These calculated values have been blurred a little, so none is exact.

Result for SrRuO3(100) on a Cu3TaS4(110) substrate (remark: this method failed a lab check: a barrier's change between two metals on one substrate), approximate r2SCAN+rVV10 with HSE06 band edges level, E_c − E_F at the interface: about 1.73 eV.
Within approximate r²SCAN, the lowest calculated energy vs. the NN pair (charge +3, separation 4.87 Å) for a vacant O site neighboring Nb incorporated on the Hf sublattice in monoclinic HfO2 comes to -0.18 eV.
In the approximate r²SCAN description of O incorporated on the N sublattice neighboring B incorporated on the Ga sublattice in GaN, the lowest calculated energy vs. the NN pair (charge +1, separation 4.54 Å) is 0.56 eV.
The value we adopt for the approximate r²SCAN metastable transition level ε(1-/2-) measured from the VBM of O incorporated on the N sublattice neighboring Hf incorporated on the Si sublattice in beta-Si3N4 (#176) (remark: the host may rearrange around Hf_Si–O_N(-1)) is 4.62 eV.
The approximate r2SCAN with HSE06 band edges prediction for the E_c − E_F at the interface of Ti2Cu3 deposited on GaAs(001) (remark: this method failed its lab check) is 0.53 eV.
For Ta on Hf's site next to interstitial H in HfO2 (Pca21), we find the approximate HSE transition level ε(2-/3-) measured down from the CBM to be about 0.74 eV.
For a system consisting of a vertical InOBr/ZnPS3 heterostructure of monolayers (remark: this method failed a lab check: barrier for holes), the approximate r2SCAN+rVV10 with HSE06 band edges valence band offset (ZnPS3 relative to InOBr) is about 1.1 eV.
For B for Si in plane 4 (site 3, with 4 Si as neighbours) at a contact of amorphous Ti0.50Si0.50 on Si, sample 6, we find the approximate HSE06 + SOC electron Schottky barrier shift Δφ_Bn to be 0.96 eV.
Turning to C on O's site next to C on O's site in bixbyite In2O3 (Ia-3) (remark: a level of C_O–C_O may be missing), the approximate HSE binding energy for neutral pair from neutral constituents (energy released on pairing) amounts to about 5.49 eV.
As for diffusion of the W_Ag-Vac_Ag complex in Ag (remark: The lowest form has the vacancy as far from the guest as the definition allows, so they may repel, and be kept together only by the definition), the highest saddle-point energy for solute jumps with approximate r²SCAN comes out at 1.0 eV.
